According to ML-r2SCAN+rVV10, La<sub>2</sub>Mg<sub>9</sub>Te<sub>2</sub>As<sub>5</sub>P<sub>3</sub> [P2/c, no. 13] (at 300 K) has an isotopically pure lattice thermal conductivity of 2.42 W/(m K).